However they are worded, all statements below give machine-learned estimates of the named method's results, not calculations or measurements. Some random noise has been added.

This section concerns substitutional C at the interface between a-Al0.6Ti0.4O1.7 and Si(001) (remark: an idealized interface; a learned potential made the glass), whose segregation energy per atom (most stable interface position minus a position inside the semiconductor) in ML-r²SCAN is -1.3 eV.
What does ML-HSE give for the E_bind for neutral defects (energy cost of separating the pair) of Au on Si's site next to Ga on Si's site in diamond cubic Si (Fd-3m)? 0.39 eV.
The ML-r²SCAN+rVV10 prediction for the work of separation of an overlayer of Ba(110) on N-terminated Ti3AlN(001) with an amount of O equivalent to 0.62 ML at the buried interface (remark: this method has passed no lab check, and failed one on pairs that react) is 1.14 J/m^2.
What does ML-HSE give for the association energy (neutral pair from neutral constituents, isolated defects minus complex) of the (Si(O)–As(O)) defect complex in cubic yttrium sesquioxide? about 1.1 eV.
With exchange and correlation described by ML-HSE, the capture energy (drop in energy on adding one neutral interstitial to the neutral cluster) for an extra Mo atom between lattice sites attached to a single Sb4V defect in diamond-cubic Ge (Fd-3m) is 1.5 eV.
The value we adopt for the ML-HSE complex binding energy (neutral defects, positive means attraction) of P on Si's site next to Pt on Si's site in zinc-blende SiGe (F-43m, an ordered alloy) is 1.5 eV.
For the Cd_Si–Fe_Ge center in zincblende Si0.5Ge0.5 (an ordered alloy), the pair binding energy for neutral pair from neutral constituents (isolated defects minus complex) expected from ML-HSE is 0.6 eV.
At the ML-r²SCAN level, the bulk-to-interface segregation energy for a substitutional Se atom at the interface of Si(001) with an overlayer of a-TiO2 (remark: an idealized interface; a learned potential made the glass) is -0.8 eV.
The ML-r²SCAN+rVV10 work of separation (relaxed, with the impurity staying on whichever surface gives the lower energy) for the Pb(111)-on-NaCl(110) interface carrying a sheet density of 1.8e14 H atoms per cm² (remark: this method failed a lab check: a work of adhesion's change between two substrates) is 0.4 J/m^2.
